Values estimated by a neural network for possibly hypothetical materials (not first-principles results):

Cu3BaCs2F12 [C2/m] was studied in ML-DFT (r2SCAN), where its Drude plasma frequency equals 1.14 eV.